crystal	space group	functional	predicted Eg [eV]
Ca2Y3In3Te8	R-3m, No. 166	ML-DD-r²SCANH with spin-orbit coupling	0.7
Li2CdTiSe4	Pmn21	ML-GW (G0W0@r²SCAN)	3.2
BSb	R3m	ML-DD-r²SCANH	1.3
In7Ga24BiO48	P1, No. 1	ML-HSE	2.7
ordered Ba0.25Sr0.75SbF7	P-1, No. 2	ML-HSE	7.1
Sb10H22MgN4O16Pt4	P-1, No. 2	ML-HSE	2.5
C2H6ONCl	P21/m	ML-HSE	6.3
ordered Cs0.75Li0.25F	C2/m, No. 12	ML-HSE	7.6